{"formula": "CsAgTe(11-24) slab", "sg": "P63/mmc", "xc": "ML-r2SCAN+rVV10", "ionization potential [eV]": 3.80}
{"formula": "Cu3SeO6", "sg": "R-3", "case": "(11-20) surface", "xc": "ML-DFT-r2SCAN", "ionization potential [eV]": 6.42}
{"formula": "HfSnO3", "sg": "R-3", "case": "(0001) surface", "xc": "ML-DFT-r2SCAN", "ionization potential [eV]": 5.30}
{"formula": "AgMg2InS4(110) slab", "sg": "Pmn21", "xc": "ML-DFT-r2SCAN", "ionization potential [eV]": 6.23}
{"formula": "LiScTeI2", "sg": "Pmmn", "case": "(011) surface", "xc": "ML-r2SCAN+rVV10", "ionization potential [eV]": 5.76}
{"formula": "Sr3PbS4(10-14) slab", "sg": "R-3m", "xc": "ML-r2SCAN+rVV10", "ionization potential [eV]": 4.45}
{"formula": "Pr2(CN2)3", "sg": "R-3c", "case": "(01-12) surface", "xc": "ML-DFT-r2SCAN", "remark": "4f levels left out", "ionization potential [eV]": 5.86}
{"formula": "Tl2CdZnF6", "sg": "P4/mmm", "case": "(112) surface", "xc": "ML-DFT-r2SCAN", "ionization potential [eV]": 6.97}
{"formula": "Cd3TeSe2(116) slab", "sg": "I-4m2", "xc": "ML-r2SCAN+rVV10", "ionization potential [eV]": 5.77}
{"formula": "HfVO4(011) slab", "sg": "P21/m", "xc": "ML-r2SCAN+rVV10", "ionization potential [eV]": 5.27}
{"formula": "Cu2HfS3", "sg": "P31c", "case": "(10-10) surface", "xc": "ML-r2SCAN+rVV10", "ionization potential [eV]": 5.36}
{"formula": "Mg2SiTe4(101) slab", "sg": "I-4", "xc": "ML-r2SCAN+rVV10", "ionization potential [eV]": 5.50}
{"formula": "Si30Sn4Sb3P3Pt3(11-1) slab", "sg": "P1", "xc": "ML-r2SCAN+rVV10", "ionization potential [eV]": 4.89}
{"formula": "ordered LiAl0.5In0.5S2O8(20-1) slab", "sg": "C2/m", "xc": "ML-DFT-r2SCAN", "ionization potential [eV]": 8.25}
{"formula": "CdS", "sg": "R3m", "case": "(13-41) surface", "xc": "ML-DFT-r2SCAN", "ionization potential [eV]": 6.12}
{"formula": "CaC20N2F28(110) slab", "sg": "P-1", "xc": "ML-r2SCAN+rVV10", "ionization potential [eV]": 6.67}